Neural-network predictions (not simulated directly):

At the ML-HSE06+SOC level, the CdTe0.8125Se0.1875–Mg0.8125Zn0.1875Te heterointerface on a (001) ZnTe substrate (remark: this method failed a lab check) shows a valence band offset ΔEv (positive if lower in Zn0.1875Mg0.8125Te) of 0.52 eV.
At the ML-HSE06+SOC level, CdSe/MgS0.4375Te0.5625 on InP(001) (remark: this method failed a lab check) shows a valence band offset ΔEv (positive if lower in MgS0.4375Te0.5625) of -0.14 eV.
At the ML-HSE06+SOC level, In0.8125Ga0.1875As/Cd0.125Mg0.875Se on InP(001) (remark: this method failed a lab check) shows a valence band offset ΔEv (positive if lower in Cd0.125Mg0.875Se) of 1.69 eV.
At the ML-HSE06+SOC level, the Cd0.25Mg0.75Se0.75Te0.25–Mg0.75Hg0.25Se heterointerface on a (110) Hg0.25Mg0.75Se substrate (remark: this method failed a lab check) shows a valence band offset ΔEv (positive if lower in Hg0.25Mg0.75Se) of 0.30 eV.
According to ML-HSE06+SOC, Si0.46875Ge0.53125/Si0.65625Ge0.34375 on Ge(001) (remark: this method failed a lab check) has a valence band offset ΔEv (positive if lower in Si0.65625Ge0.34375) of 0.09 eV.
At the ML-HSE06+SOC level, the GaSb0.625P0.375–Al0.4375Ga0.5625As0.0625Sb0.9375 heterointerface on a (001) InP substrate (remark: this method failed a lab check) shows a valence band offset ΔEv (positive if lower in Al0.4375Ga0.5625As0.0625Sb0.9375) of -0.21 eV.
According to ML-HSE06+SOC, the Mg0.125Zn0.875S–Cd0.6875Zn0.3125S heterointerface on a (001) GaAs substrate (remark: this method failed a lab check) has a valence band offset ΔEv (positive if lower in Zn0.3125Cd0.6875S) of 0.06 eV.
At the ML-HSE06+SOC level, InAs/In0.6875Ga0.3125As0.4375Sb0.5625 on GaSb(110) (remark: this method failed a lab check) shows a valence band offset ΔEv (positive if lower in In0.6875Ga0.3125As0.4375Sb0.5625) of -0.49 eV.
According to ML-HSE06+SOC, In0.625Ga0.375As/AlAs0.625Sb0.375 on InP(001) (remark: this method failed a lab check) has a valence band offset ΔEv (positive if lower in AlAs0.625Sb0.375) of 0.11 eV.
At the ML-HSE06+SOC level, the AlSb0.6875As0.3125–InP heterointerface on a (001) AlAs0.875Sb0.125 substrate (remark: this method failed a lab check) shows a valence band offset ΔEv (positive if lower in InP) of 0.73 eV.
At the ML-HSE06+SOC level, Si0.8125Ge0.09375Sn0.09375/Si0.5Ge0.5 on Ge(110) (remark: this method failed a lab check) shows a valence band offset ΔEv (positive if lower in Si0.5Ge0.5) of -0.09 eV.
According to ML-HSE06+SOC, the InP0.9375As0.0625–In0.25Al0.5625Ga0.1875As0.5625Sb0.4375 heterointerface on a (001) InAs substrate (remark: this method failed a lab check) has a valence band offset ΔEv (positive if lower in In0.25Al0.5625Ga0.1875As0.5625Sb0.4375) of -0.37 eV.
At the ML-HSE06+SOC level, the Ga0.1875Al0.8125P–In0.0625Al0.9375As0.75P0.25 heterointerface on a (001) GaAs substrate (remark: this method failed a lab check) shows a valence band offset ΔEv (positive if lower in In0.0625Al0.9375As0.75P0.25) of -0.18 eV.
According to ML-HSE06+SOC, the Al0.375Ga0.625As0.375P0.625–Al0.4375Ga0.5625As0.75Sb0.25 heterointerface on a (001) GaAs substrate (remark: this method failed a lab check) has a valence band offset ΔEv (positive if lower in Al0.4375Ga0.5625As0.75Sb0.25) of -0.59 eV.
At the ML-HSE06+SOC level, the Ge0.96875Si0.03125–Ge heterointerface on a (001) Zn0.25Cd0.75Se substrate (remark: this method failed a lab check) shows a valence band offset ΔEv (positive if lower in Ge) of -0.01 eV.
At the ML-HSE06+SOC level, the Cd0.8125Zn0.1875Se–Al0.75Ga0.25P0.3125Sb0.6875 heterointerface on a (001) InP substrate (remark: this method failed a lab check) shows a valence band offset ΔEv (positive if lower in Al0.75Ga0.25P0.3125Sb0.6875) of -1.07 eV.
According to ML-HSE06+SOC, the Ge0.28125Si0.71875–Si heterointerface on a (110) GaAs substrate (remark: this method failed a lab check) has a valence band offset ΔEv (positive if lower in Si) of 0.16 eV.
According to ML-HSE06+SOC, the Ga0.1875Al0.8125Sb–In0.25Al0.25Ga0.5As0.3125Sb0.6875 heterointerface on a (001) GaSb substrate (remark: this method failed a lab check) has a valence band offset ΔEv (positive if lower in In0.25Al0.25Ga0.5As0.3125Sb0.6875) of -0.12 eV.
According to ML-HSE06+SOC, the Al0.375In0.625Sb–Ga0.5In0.5Sb heterointerface on a (001) In0.5Ga0.5Sb substrate (remark: this method failed a lab check) has a valence band offset ΔEv (positive if lower in In0.5Ga0.5Sb) of -0.13 eV.
According to ML-HSE06+SOC, the Sn0.09375Si0.90625–In0.25Al0.75As0.1875P0.8125 heterointerface on a (001) Si0.375Ge0.625 substrate (remark: this method failed a lab check) has a valence band offset ΔEv (positive if lower in In0.25Al0.75As0.1875P0.8125) of 0.68 eV.
At the ML-HSE06+SOC level, the InP–Al0.75In0.25As heterointerface on a (001) In0.75Al0.25As substrate (remark: this method failed a lab check) shows a valence band offset ΔEv (positive if lower in In0.25Al0.75As) of -0.14 eV.
At the ML-HSE06+SOC level, the AlP0.9375As0.0625–AlP0.75As0.25 heterointerface on a (110) GaP substrate (remark: this method failed a lab check) shows a valence band offset ΔEv (positive if lower in AlAs0.25P0.75) of -0.18 eV.
At the ML-HSE06+SOC level, the Ga0.5625In0.4375Sb–Al0.5In0.5As heterointerface on a (001) InP substrate (remark: this method failed a lab check) shows a valence band offset ΔEv (positive if lower in In0.5Al0.5As) of 1.30 eV.
According to ML-HSE06+SOC, InP/Zn0.8125Mg0.1875S0.25Te0.75 on In0.75Al0.25As(001) (remark: this method failed a lab check) has a valence band offset ΔEv (positive if lower in Zn0.8125Mg0.1875S0.25Te0.75) of -0.07 eV.